{"formula": "Li2CuP (10-13)", "sg": "No. 194", "xc": "ML-DFT-r2SCAN", "surface energy [J/m^2]": 0.69}
{"formula": "NaCu4Cd6Pu5S16", "sg": "P2", "xc": "ML-DFT-HSE06", "estimated VBM–CBM gap [eV]": 1.57}
{"formula": "a-GeSrOx (Ge:Sr = 76:24)", "xc": "an ML model of a learned potential", "volumetric mass density [g cm⁻³]": 3.76}
{"formula": "LaTb4S6", "sg": "Cmcm", "xc": "ML-DFT-r2SCAN", "plasma frequency [eV]": 3.10}
{"formula": "La2Pd2P", "sg": "No. 127", "xc": "ML-r²SCAN+rVV10", "estimated VBM–CBM gap [eV]": 0.00}
{"formula": "crystalline ScTiN2–Al2O3 interface", "xc": "ML-DFT-r2SCAN", "remark": "a learned potential made the glass", "work of separation with slabs frozen at the interface geometry [J/m^2]": 1.33}
{"formula": "Ca2La18GaIrAu2", "sg": "No. 166", "xc": "ML-DFT-r2SCAN", "plasma frequency [eV]": 1.91}
{"formula": "Nb4SiN3 (100)", "sg": "No. 194", "xc": "an ML model of the study of adsorption in HSE06 (starting from r²SCAN's structures)", "DFT-HSE06 adsorption energy of atomic oxygen [eV]": -1.47}
{"formula": "YZrO3", "sg": "Pnma", "xc": "ML-r²SCAN+U+rVV10, with HSE06's ε∞", "static dielectric constant": 24.1}
{"formula": "Al26Zn3Ir3", "sg": "No. 135", "xc": "ML-DFT-r2SCAN", "plasma frequency [eV]": 3.95}
{"formula": "Hf5Si3/β-Ga2O3(001) interface", "xc": "ML-DFT-r2SCAN", "interface energy [J/m^2]": -2.03}
{"formula": "YMn2Ga5Rh12", "sg": "No. 5", "xc": "ML-DFT-r2SCAN", "modulus of rigidity [GPa]": 75}
{"formula": "Zr0.6Ta0.4O2.2/GaN interface", "xc": "ML-r²SCAN with hybrid band edges", "remark": "a learned potential made the glass; this method failed a lab check", "conduction band offset (insulator relative to the semiconductor) [eV]": 1.32}
{"formula": "LaMgAu2Zn", "sg": "I-4m2", "case": "(112) surface", "xc": "ML-RPBE", "E_ads(H) from RPBE [eV]": -0.15}
{"formula": "In7AlP8", "sg": "F-43m", "case": "neutral P vacancy, P-rich", "xc": "ML-r²SCAN+rVV10", "ΔE_f [eV]": 3.00}
{"formula": "BaSiF6(11-20) on a ThOSe(001) substrate", "xc": "ML-r²SCAN+rVV10", "remark": "this method failed a lab check", "work of separation [J/m^2]": 0.32}